Estimated by a model fitted to DFT

monoclinic ZrO2, first-neighbour pair formed by the Ca-on-Zr substitution and the Mg-on-Zr substitution by ML-predicted HSE06 (remark: shallow levels aren't counted) -> location of ε(0/-2) above the valence band edge 1.33 eV
zinc-blende BN, substitutional Si on the B sublattice beside Hf replacing a B atom by ML-predicted HSE06 -> binding energy (positive if they attract) (Hf_B(-1) + Si_B(0) → Hf_B–Si_B(-1)) 1.64 eV